tetragonal Pd<sub>12</sub>Sn<sub>3</sub>Bi intermetallic (space group P4/mmm) by ML-r²SCAN => C66 69.4 GPa
orthorhombic B<sub>5</sub>O<sub>3</sub>N<sub>3</sub> (space group Pmm2) by ML-r²SCAN => C66 114.9 GPa